Estimated by a model fitted to DFT

[ML-predicted HSE06] monoclinic hafnium oxide in No. 14, nearest-neighbor W_Hf–W_Hf pair: binding energy (positive if they attract) (between neutral defects) = 0.17 eV
[ML-predicted HSE06] beta-gallium oxide, nearest-neighbor Li_Ga–O_i pair: binding energy (positive if they attract) (Li_Ga(-2) + O_i(0) → Li_Ga–O_i(-2)) = 0.6 eV
[ML-estimated HSE06] sapphire (alumina), nearest-neighbor Mg_Al–C_i pair: binding energy (positive if they attract) (Mg_Al(-1) + C_i(+2) → Mg_Al–C_i(+1)) = 1.3 eV